Surrogate-model predictions for materials that may not exist (not simulated directly).

ML-r2SCAN+rVV10 gives CaYAgTe2S (Cmcm) a mean electron mass of 0.59 electron masses.

ML-r2SCAN meta-GGA predicts that hexagonal BaFe3Ir3 (P6_3/m) has a shear modulus of 41.8 GPa.

ML-r2SCAN meta-GGA predicts that the (011) monoclinic SrMo3O10 surface (P2_1/c) (from the bulk band edges) has an ionization potential of 7.91 eV.

ML-r2SCAN meta-GGA gives monoclinic Ga3AsP2N2 (P2_1/c) an energy of formation of -0.36 eV per atom.

ML-r2SCAN meta-GGA predicts that orthorhombic La4PdGa3 (Pmm2) has a predicted band gap of 0.00 eV.

ML-r2SCAN meta-GGA predicts that tetragonal In4N5 (I4/m) (remark: without LO-TO splitting) has a top optical phonon of 943 cm⁻¹.

ML-r2SCAN meta-GGA gives the (01-12) surface of Hf2CO2 (P-3m1) a surface energy of 1.40 J/m².

ML-r2SCAN+rVV10 predicts that monolayer GaTe on RuAl(110) has a unrelaxed work of separation of 1.36 J/m².

ML-r2SCAN meta-GGA predicts that RbLiScF5 (C2/c) has a hole mass of 15.5 m_e.

ML-RPBE predicts that the (101) tetragonal Ti3MoZn2 surface (P4/mmm) has an adsorption energy of C by RPBE of 0.72 eV.

ML-r2SCAN with HSE06's shift predicts that amorphous P78Si22 oxynitride with 64% N (remark: a learned potential made the glass; this method failed a lab check) has a predicted Tauc gap of 4.99 eV.

ML-r2SCAN+rVV10 gives rhombohedral MgSe18S4 (R-3c) a mean lattice thermal conductivity with one isotope of each element at 300 K by the Boltzmann equation in r2SCAN of 0.61 W/(m K).

ML-r2SCAN meta-GGA gives the (10-11) surface of Ag6Ca5 (P63/mcm) a work function of 2.93 eV.

ML-r2SCAN meta-GGA predicts that the (100) orthorhombic MnZn3Ag2 surface (Cmmm) has a work function of 4.40 eV.

ML-r2SCAN with hybrid band edges gives an a-Si0.8Al0.2O1.38N0.35/GaN gate stack (remark: a learned potential made the glass; this method failed a lab check) an electron barrier of 3.53 eV.

ML-r2SCAN+rVV10 predicts that a CuAlTe2 (001) [I-42d]/AlSb (110) [F-43m] junction (remark: this method failed a lab check) has a work of separation of 0.81 J/m².

ML-r2SCAN meta-GGA predicts that cubic DyGaO3 (Ia-3) (temperature: 300) has a mean lattice thermal conductivity with one isotope of each element at 300 K by the Boltzmann equation in r2SCAN of 5.8 W/(m K).

ML-r2SCAN with HSE06 band edges predicts that Si on Sb's site in Ag3SbS4 (Pmn21) (remark: further charges may be stable) has a transition level above valence band (+1/0) of 0.09 eV.

ML-r2SCAN+D3 predicts that Ge22As9Se37Te32 glass (remark: a learned potential made the glass) has a formation energy of -0.04 eV/atom.

ML-r2SCAN+rVV10 with HSE06 band edges gives sulfur replacing selenium (SSe) in monoclinic La4N2Se3 (C2/c) (under the most favorable growth conditions for the defect) (remark: further charges may be stable) a formation energy with Fermi level in mid gap of 0.13 eV.

ML-r2SCAN meta-GGA gives an ErPt3 contact on c-BN (001) an interface energy of 3.90 J/m².

ML-HSE06 hybrid DFT gives the (10-2) surface of C2H4O6Ag2Sn2 (P21/c) (from the bulk band edges) an ionization potential of 5.95 eV.

ML-r2SCAN with HSE06's shift gives 52In2O3–34B2O3–14Ta2O5 glass (mol%) (remark: a learned potential made the glass; this method failed a lab check) a predicted Tauc gap of 3.77 eV.

ML-r2SCAN meta-GGA predicts that a PtSi contact on BAs (001) has an interface energy of 0.74 J/m².